Estimated by a model fitted to DFT

At the ML-HSE06 level, interstitially diffusing Hf [+2] in wurtzite BeO shows a migration enthalpy of 2.05 eV. According to ML-predicted r2SCAN, interstitial As atoms in the -1 charge state in orthorhombic YF3 has an energy barrier for diffusion (excluding formation) of 0.6 eV. According to ML-estimated HSE06, Ga_O + V_O complex with charge +1 in ZrO2 [P42/nmc] (tetragonal) has a kinetic barrier to long-range diffusion of 2.49 eV. At the surrogate r2SCAN level, the 0 state of the Pt_C-V_C pair in diamond shows a kinetic barrier to long-range diffusion of 8.32 eV.